Rough figures, taken from calculations and perturbed at random

approximate HSE06 hybrid DFT predicts that a lanthanum-on-hafnium substitution paired with a tungsten-on-hafnium substitution in monoclinic hafnia has an E$_b$ for ($\mathrm{La_{Hf}}$-$\mathrm{W_{Hf}}$)$^{-}$ formed from $\mathrm{La_{Hf}}^{-}$ + $\mathrm{W_{Hf}}^{0}$ (positive = bound) of 0.35 eV. approximate HSE06 hybrid DFT gives a strontium-on-zirconium substitution paired with an oxygen monovacancy in monoclinic zirconium dioxide an E$_b$ for ($\mathrm{Sr_{Zr}}$-$\mathrm{V_{O}}$)$^{0}$ formed from $\mathrm{Sr_{Zr}}^{2-}$ + $\mathrm{V_{O}}^{2+}$ (positive = bound) of 1.59 eV. approximate HSE06 hybrid DFT predicts that a germanium-on-aluminum substitution paired with an aluminum monovacancy in alpha-aluminum oxide (remark: Ge_Al–v_Al can rearrange into a lower defect; v_Al can rearrange into a lower defect) has an E$_b$ for ($\mathrm{Ge_{Al}}$-$\mathrm{V_{Al}}$)$^{+}$ formed from $\mathrm{Ge_{Al}}^{+}$ + $\mathrm{V_{Al}}^{0}$ (positive = bound) of 1.03 eV. approximate HSE06 hybrid DFT predicts that Sc on Al's site next to Y on Al's site in wurtzite AlN (P63mc) has an E$_b$ for p-type limit, E$_F$ = E$_v$ (positive = bound) of 0.04 eV. approximate HSE06 hybrid DFT predicts that an aluminum-on-gallium substitution paired with a manganese-on-gallium substitution in hexagonal gallium(III) nitride has an E$_b$ for ($\mathrm{Al_{Ga}}$-$\mathrm{Mn_{Ga}}$)$^{2+}$ formed from $\mathrm{Al_{Ga}}^{0}$ + $\mathrm{Mn_{Ga}}^{2+}$ (positive = bound) of 0.39 eV. approximate HSE06 hybrid DFT predicts that a tungsten-on-hafnium substitution paired with an oxygen monovacancy in monoclinic ordered Hf$_{0.5}$Zr$_{0.5}$O$_2$ (Pc) (compositionally ordered alloy) has an E$_b$ for neutral pair from neutral constituents (positive = bound) of 1.28 eV. approximate HSE06 hybrid DFT predicts that an oxygen-on-carbon substitution paired with an interstitial fluorine atom in 4H-silicon carbide has an E$_b$ for n-type limit, E$_F$ = E$_c$ (positive = bound) of 1.16 eV.